# ML estimates for real and hypothetical materials (not first-principles results)

Within ML-r2SCAN+U, triclinic Zn<sub>2</sub>RuWO<sub>6</sub> (#1) (remark: without LO-TO splitting) is found to have a highest zone-center phonon of 811 cm⁻¹.